ML-r2SCAN+U predicts that Y₂NiSiO₆ [Pca2₁] has a ratio of bulk to shear moduli (K/G) of 2.10.

ML-r2SCAN+U gives Mg₂TiMoO₆ [I4/mmm] a ratio of bulk to shear moduli (K/G) of 2.13.